Estimates for ideal, clean interfaces

P4/nmm TmOI(001) on I4/mmm Sr2ZnN2(110); ML-predicted r²SCAN+rVV10; work of separation 0.36 J/m²
rhombohedral KErTe2(10-14) with a fcc Pt(110) overlayer; ML-predicted r²SCAN+rVV10 (remark: this method failed a lab check: work of separation); work of separation 1.97 J/m²
L12 VRh3(100) with a tetragonal CoGa3(001) overlayer; ML-predicted r²SCAN+rVV10; work of separation 4.55 J/m²
orthorhombic Ba2ZnAs2(110) with an ε-GaSe(0001) overlayer; ML-predicted r²SCAN+rVV10; work of separation 0.39 J/m²
β-Ba2TiO4(10-1) with a cubic ZnS(110) overlayer; ML-predicted r²SCAN+rVV10; work of separation 0.95 J/m²
tetragonal Ni2B(101) with an orthorhombic FeB(001) overlayer; ML-predicted r²SCAN+rVV10; work of separation 3.75 J/m²
P63/mmc Sr(0001) on Pnma Ni2Si(100); ML-predicted r²SCAN+rVV10; work of separation 2.55 J/m²
L12 ScRh3(110) with an orthorhombic Pd3B(001) overlayer; ML-predicted r²SCAN+rVV10; work of separation 3.71 J/m²
orthorhombic Pd3S(110) with a tetragonal Ti4O5(001) overlayer; ML-predicted r²SCAN+rVV10; work of separation 2.34 J/m²
hexagonal Ni3N(10-11) with a CaCu5-type YCo5(10-10) overlayer; ML-predicted r²SCAN+rVV10; work of separation 4.09 J/m²
orthorhombic Sr3P4(100) with a hcp Lu(0001) overlayer; ML-predicted r²SCAN+rVV10 (remark: this method failed a lab check: work of separation); work of separation 2.27 J/m²
CsCl-type ThTe(100) with a tetragonal NbAs(103) overlayer; ML-predicted r²SCAN+rVV10; work of separation 3.22 J/m²
I-4 Cu2ZnSnS4(100) on Cc Cu2GeS3(010); ML-predicted r²SCAN+rVV10; work of separation 0.65 J/m²
trigonal BaMg2P2(0001) with a fluorite-type PtIn2(111) overlayer; ML-predicted r²SCAN+rVV10 (remark: this method failed a lab check: work of separation); work of separation 1.64 J/m²
tetragonal PtS(100) with a rhombohedral CrI3(0001) overlayer; ML-predicted r²SCAN+rVV10; work of separation 0.67 J/m²
rhombohedral Tl2O(0001) with a cubic DyH2(111) overlayer; ML-predicted r²SCAN+rVV10 (remark: this method failed a lab check: work of separation); work of separation 0.84 J/m²